| formula | symmetry | system | method | surface energy γ [J/m²] |
|---|---|---|---|---|
| calcium titanium nitride (CaTi4N6) | Cmcm, no. 63 | (130) face | ML-r2SCAN | 1.29 |